Rough figures, taken from calculations and perturbed at random.

In the approximate r²SCAN description of substitutional Sn on Ge or Si sites at the Ge/Si0.25Ge0.75(001) interface (0.79×10¹⁴ per cm²) (remark: the alloy is an ordered stand-in), the segregation energy (from the interior of Si0.25Ge0.75) is about 0.0 eV.
As for a substitutional B impurity (Ga or In site) at the In0.5Ga0.5P/GaAs(001) interface (1.56×10¹⁴ per cm²), the segregation energy (from the interior of GaAs) with approximate r²SCAN comes out at -0.04 eV.
Note that the approximate r²SCAN segregation energy (from the interior of GaN) for a substitutional Zn impurity (Al or Ga site) at the AlN/GaN(0001) interface (2.85×10¹⁴ per cm²) is -0.1 eV.
For the segregation energy (from the interior of Al0.5Ga0.5As) of a substitutional In impurity (Al or Ga site) at the Al0.5Ga0.5As/GaAs(001) interface (1.56×10¹⁴ per cm²), approximate r²SCAN yields about 0.1 eV.
Next is Sn in place of Ga or In at the interface of In0.25Ga0.75As on GaAs(001) (1.56×10¹⁴ per cm²), where approximate HSE06 puts the segregation energy (from the interior of In0.25Ga0.75As) at 0.09 eV.
For the segregation energy (from the interior of GaAs) for O as an interstitial at the interface of GaAs on Ge(001) (1.55×10¹⁴ per cm²) (remark: a nearly equal site gives another shift), the approximate HSE06 value is about -0.48 eV.
Going by approximate HSE06, the segregation energy (from the interior of Si0.5Ge0.5) for C_Ge or C_Si at the Si0.5Ge0.5/Si(001) interface (1.69×10¹⁴ per cm²) (remark: the alloy is an ordered stand-in) should be about -0.19 eV.
Approximate HSE06 puts the segregation energy (from the interior of Si) for GaP on Si(001) with As incorporated on Si sites at the interface (1.69×10¹⁴ per cm²) at about -0.2 eV.
The value we adopt for the approximate HSE06 segregation energy (from the interior of Si) of N_Ge or N_Si at the Si0.75Ge0.25/Si(001) interface (1.69×10¹⁴ per cm²) (remark: another sort of site lies lower; the alloy is an ordered stand-in; a nearly equal site gives another shift) is -0.10 eV.
Approximate HSE06 puts the segregation energy (from the interior of In0.5Al0.5As) for In0.5Al0.5As on (001) In0.5Ga0.5As with N substitution for As at the interface (1.44×10¹⁴ per cm²) at 0.0 eV.
For substitutional Pb on Ge or Si sites at the Ge/Si(110) interface (1.59×10¹⁴ per cm²), the approximate HSE06 segregation energy (from the interior of Si) is about 0.0 eV.
